amorphous S35W33Zn32 oxide by ML-r2SCAN+rVV10 (remark: a learned potential made the glass) -> per-atom formation energy -2.02 eV per atom
amorphous 33.8Ta₂O₅·52.9HfO₂·13.2Nb₂O₅ by ML-r2SCAN+rVV10 (remark: a learned potential made the glass) -> per-atom formation energy -3.22 eV per atom
amorphous Zn64Hf24Mg12 oxide by ML-r2SCAN+rVV10 (remark: a learned potential made the glass) -> per-atom formation energy -2.37 eV per atom
amorphous Co59W18B19Ni4 by ML-r²SCAN (remark: a learned potential made the glass) -> per-atom formation energy 0.10 eV per atom
a-Si₈₅N₁₅ (at.%, 2.456 g/cc) by ML-r2SCAN+rVV10 (remark: a learned potential made the glass) -> per-atom formation energy 0.00 eV per atom
a-(Ga₂O₃)₀.₈₁₈(SiO₂)₀.₁₈₂ by ML-r2SCAN+rVV10 (remark: a learned potential made the glass) -> per-atom formation energy -2.11 eV per atom
amorphous 45.3Al₂O₃·43.8SiO₂·10.9La₂O₃ by ML-r2SCAN+rVV10 (remark: a learned potential made the glass) -> per-atom formation energy -3.23 eV per atom
amorphous 55Na₂O·26La₂O₃·19B₂O₃ by ML-r2SCAN+rVV10 (remark: a learned potential made the glass) -> per-atom formation energy -2.65 eV per atom
a-Ge₆Sb₅Te₈₉ by ML-r2SCAN+rVV10 (remark: a learned potential made the glass) -> per-atom formation energy 0.11 eV per atom
a-(TeO₂)₀.₈₅(BaO)₀.₁₅ by ML-r2SCAN+rVV10 (remark: a learned potential made the glass) -> per-atom formation energy -1.37 eV per atom
amorphous Zn72In16Si8Sn4 oxide by ML-r2SCAN+rVV10 (remark: a learned potential made the glass) -> per-atom formation energy -1.76 eV per atom
a-Ge₂₇As₂₁Se₅₂ by ML-r2SCAN+rVV10 (remark: a learned potential made the glass) -> per-atom formation energy -0.11 eV per atom
amorphous 35.1Ta₂O₅·36.5ZrO₂·16.2TiO₂·12.2BaO by ML-r2SCAN+rVV10 (remark: a learned potential made the glass) -> per-atom formation energy -3.27 eV per atom
amorphous Si39Ge31S14Se16 by ML-r2SCAN+rVV10 (remark: a learned potential made the glass) -> per-atom formation energy -0.07 eV per atom
amorphous 30.4La₂O₃·29.6Sc₂O₃·40ZrO₂ by ML-r2SCAN+rVV10 (remark: a learned potential made the glass) -> per-atom formation energy -3.75 eV per atom
a-Si₀.₄Al₀.₃₁La₀.₁₉B₀.₁O₀.₇₆₃N₀.₆₂₄ by ML-r2SCAN+rVV10 (remark: a learned potential made the glass) -> per-atom formation energy -2.29 eV per atom
amorphous Al60P21Si19 oxide by ML-r2SCAN+rVV10 (remark: a learned potential made the glass) -> per-atom formation energy -2.97 eV per atom
a-Si₀.₅₄B₀.₃La₀.₁₆O₁.₂₀₁N₀.₃₇₉ by ML-r2SCAN+rVV10 (remark: a learned potential made the glass) -> per-atom formation energy -2.50 eV per atom
amorphous Si57La35Fe8 oxynitride with 20% N by ML-r2SCAN+rVV10 (remark: a learned potential made the glass) -> per-atom formation energy -2.84 eV per atom
amorphous Zn72Sn14In14 oxide by ML-r2SCAN+rVV10 (remark: a learned potential made the glass) -> per-atom formation energy -1.62 eV per atom
amorphous Zr84Nb16 oxide by ML-r2SCAN+rVV10 (remark: a learned potential made the glass) -> per-atom formation energy -3.52 eV per atom
amorphous Ga27Se49Te24 by ML-r2SCAN+rVV10 (remark: a learned potential made the glass) -> per-atom formation energy -0.34 eV per atom
a-(TeO₂)₀.₈₁(TiO₂)₀.₁₂(SiO₂)₀.₀₄(HfO₂)₀.₀₃ by ML-r2SCAN+rVV10 (remark: a learned potential made the glass) -> per-atom formation energy -1.48 eV per atom
a-In₁₉Se₁₈S₆₃ by ML-r2SCAN+rVV10 (remark: a learned potential made the glass) -> per-atom formation energy -0.20 eV per atom
a-B₀.₅Al₀.₃₂Mg₀.₁₄Si₀.₀₄O₀.₉₆₇N₀.₃₂₂ by ML-r2SCAN+rVV10 (remark: a learned potential made the glass) -> per-atom formation energy -2.35 eV per atom
a-Sn₆₀Ge₂₅Te₁₅ by ML-r2SCAN+rVV10 (remark: a learned potential made the glass) -> per-atom formation energy 0.12 eV per atom
amorphous Si94Sc5Mg1 oxide by ML-r2SCAN+rVV10 (remark: a learned potential made the glass) -> per-atom formation energy -3.00 eV per atom
a-Si₉₀O₁₀ (at.%, 2.335 g/cc) by ML-r2SCAN+rVV10 (remark: a learned potential made the glass) -> per-atom formation energy -0.15 eV per atom
amorphous Co45Fe22N33 at 2.604 g/cm³ by ML-r2SCAN+rVV10 (remark: a learned potential made the glass) -> per-atom formation energy 0.23 eV per atom
amorphous 79.5ZnO·20.5Ta₂O₅ by ML-r2SCAN+rVV10 (remark: a learned potential made the glass) -> per-atom formation energy -2.27 eV per atom
a-Si₀.₄Al₀.₃₄B₀.₂₆O₁.₁₉₅N₀.₃₃₇ by ML-r2SCAN+rVV10 (remark: a learned potential made the glass) -> per-atom formation energy -2.46 eV per atom
Ni₆₉W₉Si₂₂ metallic glass by ML-r²SCAN (remark: a learned potential made the glass) -> per-atom formation energy -0.22 eV per atom